formula  space group  system  functional  remark  result
tetragonal KNaLaNbO₅  P4/nmm  hydrogen interstitial (Hᵢ), in the growth environment that most promotes this defect  ML-r²SCAN with HSE06 band edges  further charges may be stable  defect formation energy E^f for a mid-gap Fermi level 0.7 eV
orthorhombic Mg₃Sn₂GeO₉  Pmm2  oxygen vacancy (V_O), in the growth environment that most promotes this defect  ML-r²SCAN with HSE06 band edges  further charges may be stable  defect formation energy E^f for a mid-gap Fermi level 0.4 eV
Ge3Si13  P1  As on Ge's site, in the growth that favours it most  ML-r²SCAN with HSE06 band edges  further charges may be stable  defect formation energy E^f for a mid-gap Fermi level 0.4 eV
monoclinic YNbO₄  C2/c  bromine replacing oxygen (Br_O), in the growth environment that most promotes this defect  ML-r²SCAN with HSE06 band edges  further charges may be stable  defect formation energy E^f for a mid-gap Fermi level 1.7 eV
monoclinic TiO₂  C2/m  hydrogen interstitial (Hᵢ), in the growth environment that most promotes this defect  ML-r²SCAN with HSE06 band edges  further charges may be stable  defect formation energy E^f for a mid-gap Fermi level -0.4 eV
SiC  F-43m  Mg on Si's site  an ML model of the study of a defect (r²SCAN, against HSE06's band edges)  further charges may be stable  defect formation energy at mid-gap under the most favorable growth conditions 4.1 eV
orthorhombic GaVO₄  Cmcm  molybdenum replacing vanadium (Mo_V), in the growth environment that most promotes this defect  ML-r²SCAN with HSE06 band edges  further charges may be stable  defect formation energy E^f for a mid-gap Fermi level -0.2 eV
orthorhombic BaSnO₃  Pnma  hydrogen interstitial (Hᵢ)  an ML model of the study of a defect (r²SCAN, against HSE06's band edges, with one trapped carrier's self-interaction removed)  further charges may be stable  defect formation energy at mid-gap under the most favorable growth conditions -0.1 eV